compound  method  remark  p-type Schottky barrier height [eV]
TiSb$_{2}$/diamond(100)  ML-r2SCAN with HSE06 band edges  this method failed a lab check  1.29
ZrOs$_{2}$/ZnO(000-1)  ML-r2SCAN with HSE06 band edges  this method failed a lab check  2.53
IrSn/3C-SiC(110)  ML-r2SCAN with HSE06 band edges  this method failed a lab check  1.47
Rh$_{2}$Sn/Si(110)  ML-r2SCAN with HSE06 band edges  this method failed a lab check  0.51
YH$_{2}$/diamond(110)  ML-r2SCAN with HSE06 band edges  this method failed a lab check  1.15
V3Si on c-BN(001)  ML-r2SCAN with HSE06 band edges  this method failed a lab check  2.66
IrO$_{2}$/CdSe(10-10)  ML-r2SCAN with HSE06 band edges  this method failed a lab check  1.03
Ni2P on InP(110)  ML-r2SCAN with HSE06 band edges  this method failed a lab check  1.00
ErAu/AlGaN$_{2}$(0001)  ML-r2SCAN with HSE06 band edges  this method failed a lab check; 4f levels left out  2.61
Ti$_{5}$Ge$_{3}$/AlGaN$_{2}$(000-1)  ML-r2SCAN with HSE06 band edges  this method failed a lab check  2.42
TaGe2 on α-Ga2O3(0001)  ML-r2SCAN with HSE06 band edges  this method failed a lab check  3.81
ScGa/Ge(110)  ML-r2SCAN with HSE06 band edges  this method failed a lab check  0.18
VB2 on AlSb(110)  ML-r2SCAN with HSE06 band edges  this method failed a lab check  0.71
Ti$_{3}$Ir/GaN(000-1)  ML-r2SCAN with HSE06 band edges  this method failed a lab check  2.66
Hf5Si3 on InP(001)  ML-r2SCAN with HSE06 band edges  this method failed a lab check  0.98
MgB$_{2}$/InAlP$_{2}$(110)  ML-r2SCAN with HSE06 band edges  this method failed a lab check  1.28